These calculated values have been blurred a little, so none is exact.

This section concerns Zn on Si's site next to interstitial Ni in diamond cubic Si (Fd-3m) (remark: at or just beyond a band edge in HSE06), whose (+1/0) CTL above the VBM in approximate DFT-r2SCAN is -0.3 eV.
We report the approximate r2SCAN+rVV10 W_sep for barium (110) deposited on Zr-terminated zirconium diboride (0001) as about 1.49 J m-2.
Checked the approximate DFT-HSE06 shift of the VBO and CBO (In0.5Al0.5P − In0.5Ga0.5P) for the In0.5Al0.5P/In0.5Ga0.5P(001) heterojunction with an interfacial Sb_P defect (incorporated dose: 1.55x10^14 at/cm2) and got 0.0 eV.
System: substitutional aluminum neighboring substitutional phosphorus in Ge (germanium); functional: approximate DFT-HSE06; complex binding energy (neutral defects, isolated defects minus complex): 1.13 eV.
Within the approximate DFT-r2SCAN approximation, the unrelaxed W_ad for crystalline MoN on amorphous HfO2 with 2 O/nm² between them (remark: a learned potential made the glass) takes the value 2.74 J m-2.
The metastable (+2/+1) CTL below the CBM for a phosphorus substitutional on silicon neighboring interstitial hydrogen in 4H-silicon carbide, according to approximate DFT-HSE06, is 1.7 eV.
In the case of Se_Si at the GaP/Si(001) heterointerface (incorporated dose: 1.69x10^14 at/cm2), the energy change on moving the impurity from the main interface site to a substitutional site in the third atomic layer of Si from approximate DFT-r2SCAN is 0.27 eV.
When vacancy-assisted diffusion of substitutional chlorine on oxygen sites in SrTiO3 (STO) (I4/mcm, tetragonal, 3+ charge state) (remark: The guest and the vacancy have formal charges of one sign, so they may repel, and be kept together only by the definition) is treated with approximate DFT-r2SCAN, the energy of the highest-lying transition state in which the impurity atom moves is 0.19 eV.
